ML estimates for known or invented materials (not first-principles results).

ML-r2SCAN predicts that monoclinic Sn6Co4Mn in Cm has a bulk modulus B of 96 GPa.
ML-r2SCAN gives Y3CrSi in Cmmm a bulk modulus B of 60 GPa.